1. C18H12ClCu2N4O2 (Ama2, orthorhombic): ML-r²SCAN+rVV10 pressure derivative of the band gap -13 meV/GPa
2. Cu2Hf2O5 (P21/c): ML-r2SCAN pressure derivative of the band gap 13 meV/GPa
3. Bi1 Ga2 Mg6 Mo1 O18 Rh2 (C2/m, monoclinic): ML-r2SCAN pressure derivative of the band gap -2 meV/GPa
4. C28H38Cl2Cu2N2P2PtOs2 (P-1): ML-r²SCAN+rVV10 pressure derivative of the band gap -14 meV/GPa